Crystal & Space group & Case & Functional & Remark & Result \\
\hline
Si$_{16.1}$Ti$_{13}$La$_{5.1}$O$_{65.8}$ glass & - & - & ML-r2SCAN & a learned potential made the glass & estimated band gap E$_g$ including band-tail states 3.22 eV \\
tin-arsenic-tellurium glass (31 at.% Sn, 41 at.% As and 28 at.% Te) & - & - & ML-r2SCAN+rVV10 & a learned potential made the glass & modulus of elasticity 29.9 GPa \\
tetragonal Y$_2$Pt$_2$O$_5$ & P4$_2$/m & temperature: 300 K & ML-r2SCAN & - & lattice thermal conductivity without isotope scattering 7.5 W/(m K) \\
Ni5Ga3 on Cd2SeTe(001) & - & - & ML-r2SCAN with HSE06 band edges & this method failed a lab check & E$_c$ − E$_F$ at the interface 0.09 eV \\